trirutile ZnTa2O6
functional: ML-PBEsol+U
remark: without LO-TO splitting
highest phonon wavenumber at q = 0 (without LO–TO splitting): 872 cm⁻¹

Ta2V4O9 (space group #158)
functional: ML-r2SCANh
remark: without LO-TO splitting
highest phonon wavenumber at q = 0 (without LO–TO splitting): 736 cm⁻¹

Mn3Ru (space group Pm-3m)
functional: ML-r²SCAN
remark: without LO-TO splitting
highest phonon wavenumber at q = 0 (without LO–TO splitting): 254 cm⁻¹

CdGaSbSe (space group #160)
functional: ML-r²SCAN
remark: without LO-TO splitting
highest phonon wavenumber at q = 0 (without LO–TO splitting): 224 cm⁻¹